| Formula | Functional | Remark | Result |
|---|---|---|---|
| I-42d MgGeP2(100) on P63/mmc CuAlO2(10-10) | ML-r2SCAN+rVV10 with HSE06 band edges | - | valence band discontinuity ΔE_v (positive if higher in MgGeP₂) 1.1 eV |
| Bi₂MoO₆(110) (Pca2₁)/LiF(100) (Fm3̄m) heterojunction | ML-r2SCAN+rVV10 with HSE06 band edges | - | valence band discontinuity ΔE_v (positive if higher in Bi₂MoO₆) 2.7 eV |
| Te₂O₅(100) (P2₁)/CdS(101̄0) (P6₃mc) heterojunction | ML-r2SCAN+rVV10 with HSE06 band edges | - | valence band discontinuity ΔE_v (positive if higher in Te₂O₅) -1.8 eV |
| CuRhO₂(011̄2) (R3̄m)/SiC₂N₄(100) (Pn3̄m) heterojunction | ML-r2SCAN+rVV10 with HSE06 band edges | - | valence band discontinuity ΔE_v (positive if higher in CuRhO₂) 1.1 eV |
| KTaO₃(110) (Pm3̄m)/AlF₃(101̄4) (R3̄c) heterojunction | ML-r2SCAN+rVV10 with HSE06 band edges | - | valence band discontinuity ΔE_v (positive if higher in KTaO₃) 3.3 eV |
| Fm-3m NaCl(110) on I4/mmm CaO2(001) | ML-r2SCAN+rVV10 with HSE06 band edges | - | valence band discontinuity ΔE_v (positive if higher in NaCl) -1.1 eV |
| Nd₂O₂Se(0001) (P3̄m1)/SrCaSi(100) (Pnma) heterojunction | ML-r2SCAN+rVV10 with HSE06 band edges | 4f levels left out | valence band discontinuity ΔE_v (positive if higher in Nd₂O₂Se) -2.1 eV |
| I41/amd SrCu2O2(100) on I41/amd TiO2(112), fit 2 | ML-r2SCAN+rVV10 with HSE06 band edges | - | valence band discontinuity ΔE_v (positive if higher in SrCu₂O₂) 2.6 eV |